These calculated values have been blurred a little, so none is exact

polar orthorhombic HfO2, strontium in place of one hafnium atom paired with strontium on the hafnium site by approximate HSE06 (remark: the host may rearrange around Sr_Hf–Sr_Hf(+2)) => thermodynamic +2/0 level above the valence band 1.26 eV